Estimated by a model fitted to DFT

4H-SiC, Au_Si substitution next to a Ti atom occupying a Si site
functional: surrogate HSE06
remark: shallow levels aren't counted
distance of the 0/-1 level below the conduction band: 2.36 eV

monoclinic HfO2, complex of Na in place of one Hf atom and Nb substituting for Hf
functional: estimated HSE06
fixed-charge binding energy (q = -4): -0.58 eV